None of the values below was calculated or measured; each is a machine-learned estimate of what the named method would yield. Some random noise has been added.

Using ML-estimated HSE06, we find that the interstitial trapping energy (energy before capture minus energy after, neutral charge states throughout) for a vacant site bordered by three S in substitutional positions in Si (Fd-3m) with the Zr_i defect attached is 2.39 eV.
ML-estimated r2SCAN | substitutional N at an interface site in the TaB2/Si(110) stack (remark: an idealized interface) | interface segregation energy | about -2.8 eV
The short answer is that the ML-estimated HSE06 pairwise binding energy for the first-neighbour pair formed by a single Ru atom replacing Si and Ru on the Si sublattice in SiGe (F-43m) (remark: all defects neutral) is 0.4 eV.
The pair binding energy for the nearest-neighbour configuration of one Cl atom in place of a host O atom and a single Hf atom replacing Zn in ZnO (P63mc) (remark: all defects neutral), according to ML-estimated HSE06, is -1.1 eV.
The ML-estimated r2SCAN prediction for the interface segregation energy (lowest-energy interface site minus semiconductor bulk site) of one Nb atom in an interstitial position at the interface that Si(111) forms with Pt2Ge (Fe2P type) (remark: an idealized interface) is about -2.47 eV.
The ML-estimated HSE06 prediction for the incremental interstitial binding energy of the Na_i defect bound to a vacancy whose nearest neighbours include four As in Ge (remark: all defects neutral) is about 2.03 eV.
